Estimates, from a fitted model

Product: Tm2Ba3S6
ML-estimated modulus of compression: 51 GPa
Product: SmS0.8Se0.2
ML-estimated modulus of compression: 62 GPa
Product: SrCdTeO6
ML-estimated modulus of compression: 94 GPa
Product: As4PH4IO6
ML-estimated modulus of compression: 17.8 GPa